Output of a DFT surrogate for known or invented materials (not calculations)

AcSe3 (2L) | ML-r2SCAN+rVV10 (remark: this method failed a lab check) | work of adhesion (Wad): 0.324 J/m²
SnTe2Br (2L) | ML-r2SCAN+rVV10 (remark: this method failed a lab check) | work of adhesion (Wad): 0.289 J/m²
In2Se5 (2L) | ML-r2SCAN+rVV10 (remark: this method failed a lab check) | work of adhesion (Wad): 0.317 J/m²
InAlTe4 (2L) | ML-r2SCAN+rVV10 (remark: this method failed a lab check) | work of adhesion (Wad): 0.268 J/m²
ZrBr2 (2L) | ML-r2SCAN+rVV10 (remark: this method failed a lab check) | work of adhesion (Wad): 0.250 J/m²
YAgTe2Se6 (2L) | ML-r2SCAN+rVV10 (remark: this method failed a lab check) | work of adhesion (Wad): 0.318 J/m²
Ti5P2S4 (2L) | ML-r2SCAN+rVV10 (remark: this method failed a lab check) | work of adhesion (Wad): 0.396 J/m²
CaSSe (2L) | ML-r2SCAN+rVV10 (remark: this method failed a lab check) | work of adhesion (Wad): 0.313 J/m²
Ni2GeTe2 (2L) | ML-r2SCAN+rVV10 (remark: this method failed a lab check) | work of adhesion (Wad): 0.395 J/m²
FeAsSe3 (2L) | ML-r2SCAN+rVV10 (remark: this method failed a lab check) | work of adhesion (Wad): 0.306 J/m²
bilayer FeBr3 | ML-r2SCAN+rVV10 (remark: this method failed a lab check) | work of adhesion (Wad): 0.202 J/m²
VGeTe3 (2L) | ML-r2SCAN+rVV10 (remark: this method failed a lab check) | work of adhesion (Wad): 0.299 J/m²
MoO3 (2L) | ML-r2SCAN+rVV10 (remark: this method failed a lab check) | work of adhesion (Wad): 0.381 J/m²
TiSe2 (2L) | ML-r2SCAN+rVV10 (remark: this method failed a lab check) | work of adhesion (Wad): 0.329 J/m²
AgIO2 (2L) | ML-r2SCAN+rVV10 (remark: this method failed a lab check) | work of adhesion (Wad): 0.615 J/m²
SiAs2 (2L) | ML-r2SCAN+rVV10 (remark: this method failed a lab check) | work of adhesion (Wad): 0.291 J/m²
AlFeS3 (2L) | ML-r2SCAN+rVV10 (remark: this method failed a lab check) | work of adhesion (Wad): 0.281 J/m²
ZrTe3 (2L) | ML-r2SCAN+rVV10 (remark: this method failed a lab check) | work of adhesion (Wad): 0.376 J/m²
WSe2 (2L) | ML-r2SCAN+rVV10 (remark: this method failed a lab check) | work of adhesion (Wad): 0.350 J/m²
LiAlP2S6 (2L) | ML-r2SCAN+rVV10 (remark: this method failed a lab check) | work of adhesion (Wad): 0.230 J/m²
VTe2 (2L) | ML-r2SCAN+rVV10 (remark: this method failed a lab check) | work of adhesion (Wad): 0.361 J/m²
HfTeO (2L) | ML-r2SCAN+rVV10 (remark: this method failed a lab check) | work of adhesion (Wad): 0.320 J/m²
CrCuP2S6 (2L) | ML-r2SCAN+rVV10 (remark: this method failed a lab check) | work of adhesion (Wad): 0.268 J/m²
SAs (2L) | ML-r2SCAN+rVV10 (remark: this method failed a lab check) | work of adhesion (Wad): 0.279 J/m²
bilayer BiS2 | ML-r2SCAN+rVV10 (remark: this method failed a lab check) | work of adhesion (Wad): 0.374 J/m²
Nb2MoTe6 (2L) | ML-r2SCAN+rVV10 (remark: this method failed a lab check) | work of adhesion (Wad): 0.370 J/m²
bilayer InBr | ML-r2SCAN+rVV10 (remark: this method failed a lab check) | work of adhesion (Wad): 0.326 J/m²
InTiTe (2L) | ML-r2SCAN+rVV10 (remark: this method failed a lab check) | work of adhesion (Wad): 0.403 J/m²
NbSiTe (2L) | ML-r2SCAN+rVV10 (remark: this method failed a lab check) | work of adhesion (Wad): 0.403 J/m²
ThLaTe6 (2L) | ML-r2SCAN+rVV10 (remark: this method failed a lab check) | work of adhesion (Wad): 0.364 J/m²
NbCoTe3 (2L) | ML-r2SCAN+rVV10 (remark: this method failed a lab check) | work of adhesion (Wad): 0.344 J/m²
bilayer YCBr | ML-r2SCAN+rVV10 (remark: this method failed a lab check) | work of adhesion (Wad): 0.226 J/m²